A (211)-oriented surface of potassium germanium iodide (KGeI3) in Pm-3m, #221 was studied in ML-r2SCAN, where its VBM depth below vacuum equals 5.17 eV.